Machine-learning estimates, not calculations

ML-predicted HSE06 hybrid DFT run on beta-SiC, nickel–copper complex (Ni_{i}–Cu_{C}) finished: complex binding energy (Fermi level at the valence band maximum, energy cost of separating the pair) = 0.65 eV